At the ML-r²SCAN level, BaCd<sub>2</sub>Sb<sub>2</sub> [#141] shows a mean lattice thermal conductivity with one isotope of each element at 300 K by the Boltzmann equation in r2SCAN of 0.88 W/(m K).

At the ML-RPBE level, AlHfNb<sub>2</sub> (0001) [#166] shows an adsorption energy of CH3 by RPBE of 0.14 eV.

At the ML-r2SCAN+rVV10 with HSE06 band edges level, a δ-Ni<sub>2</sub>Si(100)/scheelite-type SrZnF<sub>4</sub>(001) stack (remark: this method failed a lab check) shows an electron barrier of 1.81 eV.

At the ML-r²SCAN level, crystalline W<sub>3</sub>Au deposited on HfO<sub>2</sub>, interfacial oxygen 7 nm⁻² (remark: a learned potential made the glass; this method failed a lab check) shows an effective work function of 4.79 eV.

According to ML-r²SCAN, Mg<sub>4</sub>AgPb<sub>3</sub> [#12] has a predicted band gap of 0.00 eV.

At the ML-HSE level, Li<sub>2</sub>CaNpF<sub>8</sub> [#82] shows a predicted band gap of 4.04 eV.

According to ML-r2SCAN with HSE06 band edges, HfRh deposited on Si(111) (remark: this method failed a lab check) has an electron barrier of 0.46 eV.

According to ML-r²SCAN, K2Sr2CaTl4Te6 [P-3m1] has a bulk modulus of 24.8 GPa.

According to ML-r²SCAN, SrDyAuS<sub>4</sub>O<sub>16</sub> [#57] (remark: 4f levels left out) has a predicted band gap of 2.49 eV.

At the ML model of a learned potential level, a-Si<sub>0.65</sub>Mg<sub>0.27</sub>Ta<sub>0.08</sub>O<sub>1.138</sub>N<sub>0.421</sub> shows a density of 3.22 g/cm³.

According to ML-r²SCAN, Lu3Al5O12 [Ia-3d] has a predicted band gap of 5.38 eV.

At the ML-r²SCAN level, Sb<sub>3</sub>Te<sub>4</sub>Cl [#12] shows an electronic permittivity of 17.9.

At the ML-r2SCAN+U level, LiYbCoWO<sub>6</sub> [#146] shows a shear modulus of 64 GPa.

At the ML-HSE level, the (001) surface of LiGaNb2O7 [C2] (from the bulk band edges) shows an ionization energy of 8.84 eV.

At the ML-r²SCAN level, FrNb(SbO<sub>4</sub>)<sub>2</sub> [#12] shows an electron effective mass of 0.77 electron masses.

At the ML-r²SCAN level, Ni<sub>4</sub>Si<sub>13</sub>Sn<sub>3</sub> [#212] shows a bulk modulus of 109 GPa.

According to ML-r²SCAN, Li<sub>9</sub>AcLa<sub>2</sub>P<sub>6</sub> (0001) [#164] (from the bulk band edges) has an ionization energy of 3.16 eV.

At the ML-r²SCAN level, CaSrSi<sub>3</sub> (131) [#63] shows a work function of 3.45 eV.

At the ML-r2SCAN+rVV10 with HSE06 band edges level, Co(0001) on top of α-cristobalite-type SiO<sub>2</sub>(111) shows an electron barrier of 4.68 eV.

According to ML-r²SCAN, amorphous Ni47Ti39B14 (remark: a learned potential made the glass; the modulus is about 15% above a fully relaxed glass's) has a Young's modulus of 132 GPa.

At the ML-r²SCAN level, the W(Cl) alloy at 450 K shows a free energy of segregation to grain boundaries of -2.81 eV.

At the ML-r²SCAN level, LuTh<sub>3</sub>C<sub>4</sub> (010) [#8] shows a surface energy of 1.20 J/m².

According to ML-r²SCAN, Y<sub>2</sub>Ge<sub>2</sub>Pt<sub>7</sub>Rh<sub>2</sub>Au<sub>2</sub> [#12] has a plasma frequency of 3.15 eV.

At the ML-r²SCAN level, Sc<sub>3</sub>RuBi<sub>2</sub>Ga<sub>3</sub> [#189] shows a shear modulus of 40.9 GPa.

At the ML-r²SCAN level, TiAl<sub>3</sub>In<sub>2</sub>N<sub>3</sub> [#164] shows a phonon-limited resistivity at 300 K of 21.9 μΩ cm.

At the ML-r²SCAN level, Ca<sub>2</sub>Si (101) [#129] shows an ionization energy of 2.65 eV.

At the ML-r²SCAN level, Zr<sub>77</sub>Co<sub>17</sub>P<sub>6</sub> metallic glass (remark: a learned potential made the glass; the modulus is about 15% above a fully relaxed glass's) shows a Young's modulus of 79 GPa.

At the ML-r²SCAN level, a neutral vacant Rh site in MnRhBi<sub>2</sub>Sb [#65] (rhodium chemical potential at its upper limit) shows a formation energy of 1.39 eV.

According to ML-r2SCAN+rVV10, AlSiS3 [P-31m] (at 300 K) has an isotopically pure lattice thermal conductivity of 13.3 W/(m K).

According to ML-r2SCAN+U, CoPbS<sub>2</sub>O<sub>8</sub> [#82] (300 K) has an isotopically pure lattice thermal conductivity of 1.12 W/(m K).

At the ML-r²SCAN level, CuGa₂NiY [#129] shows a plasma frequency of 5.28 eV.

At the ML-r²SCAN level, Sc2Au2InSn [P-4m2] shows a formation energy of -0.76 eV per atom.